Rough figures, taken from calculations and perturbed at random

[approximate HSE06] 4H-SiC, complex of a single N atom replacing C and the Si_C substitutional defect at nearest-neighbour separation: position of the +1/-1 level above the VBM = 2.48 eV
[approximate HSE06] α-Al2O3, complex of a vacant Al site and Ga substituting for Al at nearest-neighbour separation (remark: Ga_Al–v_Al can rearrange into a lower defect; v_Al can rearrange into a lower defect): binding energy of the pair in charge state -1 = -0.12 eV
[approximate HSE06] monoclinic HfO2, Si_Hf substitutional defect immediately neighbouring Y at a site normally held by Hf (remark: the host may rearrange around Si_Hf–Y_Hf(+1)): energy gain upon Si_Hf(+1) + Y_Hf(0) → Si_Hf–Y_Hf(+1) = 0.36 eV